| crystal | symmetry | case | method | remark | acceptor level (0/−) below E_c [eV] |
|---|---|---|---|---|---|
| Mg2Te3O8 | P63mc | oxygen vacancy | ML-DFT-HSE06 | further charges may be stable | 0.82 |
| CdSe | P63mc | As on Se's site | ML-DFT-HSE06 | further charges may be stable | 0.91 |
| CaZr2TeO8 | Cmmm | nitrogen-for-oxygen substitution | ML-DD-RSH-CAM | further charges may be stable | 1.99 |
| Th(CO3)2 | C2/c | nitrogen-for-oxygen substitution | ML-r2SCAN with HSE06 band edges | further charges may be stable | 3.87 |
| GeSeS | P21/c | sulfur vacancy | ML-DD-RSH-CAM | further charges may be stable | 0.68 |
| SiAs2 | Pbam | carbon-for-arsenic substitution | ML-DD-RSH-CAM | further charges may be stable | 1.25 |
| ordered Ba0.5Sr0.5Au2O4 | P-3m1 | gold on the barium site | ML-DFT-HSE06 | further charges may be stable | 1.63 |
| Cu2BeSiSe4 | I-42m | F on Se's site | ML-r2SCAN with HSE06 band edges | further charges may be stable | 1.00 |
| Mg2GeS4 | Pnma | Sb on Ge's site | ML-DFT-HSE06 | further charges may be stable | 1.12 |
| Al4Sb3As | P-43m | C on As's site | ML-r2SCAN+rVV10 with HSE06 band edges | further charges may be stable | 1.37 |
| Sn3F8 | P21/c | sulfur-for-fluorine substitution | ML-r2SCAN+rVV10 with HSE06 band edges | further charges may be stable | 2.47 |
| Tl2US4 | Pbam | uranium on the sulfur site | ML-DFT-HSE06 | further charges may be stable | 0.33 |